# Machine-learning estimates (not calculations)

[ML-r²SCAN+rVV10] CoAl(100)/Bi(011̄2) interface (remark: this method failed a lab check): work of separation W_sep = 3.1 J m-2
[ML-r²SCAN+rVV10] Au(111)/Cu₂CdSnTe₄(001) interface (remark: this method failed a lab check): work of separation W_sep = 1.0 J m-2